1. Mg₂GaSbN₄ [Pmn2₁], substitutional lithium on the magnesium site: ML-HSE06 (remark: further charges may be stable) transition level above valence band (+1/0) 0.07 eV
2. Al₂GeSe [I4̄2d], substitutional silicon on the aluminum site: ML-HSE06 (remark: further charges may be stable) transition level above valence band (+1/0) 1.59 eV